A fitted model's guesses for possibly hypothetical materials (not simulated directly)

crystal	symmetry	case	method	remark	result
Li<sub>3</sub>Ta<sub>6</sub>O<sub>11</sub>	#164	-	ML-r²SCAN	-	shear modulus of elasticity 78 GPa
amorphous Sn51Ga31Si11Zn7 oxide	-	-	ML-r²SCAN	a learned potential made the glass	static relative permittivity ε<sub>r</sub> 13
amorphous Si79Bi20Y1 oxynitride with 58% N	-	-	ML-r²SCAN+rVV10	a learned potential made the glass	Young's modulus E 136 GPa
amorphous alumina/BeSr interface, with 4.5 interfacial O atoms per nm²	-	-	ML-r²SCAN	a learned potential made the glass; this method failed a lab check	effective work function (EWF) 3.1 eV
titanium aluminide (101) on a Sr-terminated strontium stannate (010) substrate	-	-	ML-r²SCAN+rVV10 with HSE06 band edges	-	Schottky barrier height for electrons -0.2 eV
CsBiBe<sub>2</sub>Cl<sub>8</sub>	#148	(21-31) surface	ML-r²SCAN+rVV10	-	IP 7.3 eV
Cu<sub>2</sub>MgGeTe<sub>4</sub>	#82	-	ML-r²SCAN+rVV10	without LO-TO splitting	highest-frequency Γ mode without LO–TO splitting 266 1/cm
SnO<sub>2</sub>–ZnO–HfO<sub>2</sub>–Ga<sub>2</sub>O<sub>3</sub> glass (65.3 mol% SnO<sub>2</sub>, 17.3 mol% ZnO, 15.3 mol% HfO<sub>2</sub>, 2 mol% Ga<sub>2</sub>O<sub>3</sub>)	-	-	ML-r²SCAN	a learned potential made the glass	static relative permittivity ε<sub>r</sub> 15
La<sub>6</sub>OsC<sub>2</sub>Br<sub>14</sub>	#2	-	ML-r²SCAN+rVV10	-	hole eff. mass 8 m_e
interface of Bi<sub>0.5</sub>La<sub>0.5</sub>InO<sub>3</sub> with yttrium indium oxide on a (001) SrTiO<sub>3</sub> substrate	-	-	an ML model of a dielectric-dependent hybrid + SOC	this method failed a lab check	VBO (La<sub>0.5</sub>Bi<sub>0.5</sub>InO<sub>3</sub> relative to YInO<sub>3</sub>) 0.7 eV
Ca<sub>6</sub>Nb<sub>7</sub>Ga<sub>14</sub>Au<sub>3</sub>	#2	-	ML-r²SCAN	-	estimated band gap E<sub>g</sub> 0.0 eV
HoMgAs	#62	(210) surface	ML-r²SCAN	-	r²SCAN adsorption energy of H -0.8 eV
AgBiSe<sub>2</sub>	#166	Cr on the Bi site, Δμ at the growth limit of lowest defect ΔH<sub>f</sub>	ML-r²SCAN with HSE06 band edges	further charges may be stable	formation energy (E<sub>F</sub> = E<sub>g</sub>/2) 0.6 eV
lanthanum(001) on a lanthanum scandate (001) substrate	-	-	ML-r²SCAN+rVV10	this method failed a lab check	work of separation 1.5 J m-2
orthorhombic Ca<sub>3</sub>SiO(100) grown on hexagonal SrCuAs(0001)	-	-	ML-r²SCAN+rVV10	this method failed a lab check	work of separation 1.5 J m-2
Zr<sub>4</sub>AlSnN<sub>2</sub>	#187	-	ML-r²SCAN	-	bulk modulus K 150 GPa